At the ML-r2SCAN meta-GGA level, Zn₂Si₃O₈ (space group P2₁, monoclinic) (300 K) shows a lattice thermal diffusivity of 2.15 mm²/s. At the ML-GW (G0W0@r²SCAN) level, CdOBi (space group I2₁2₁2₁, orthorhombic) shows a predicted band gap with spin-orbit coupling of 0.31 eV.